Estimates for ideal, clean interfaces

Calculations on a La(001) coating on quartz-structured GeO<sub>2</sub>(0001) with ML-predicted r²SCAN+rVV10 (remark: this method failed a lab check: a work of adhesion's change between two substrates) yield a W<sub>sep</sub> of 2.2 J m⁻².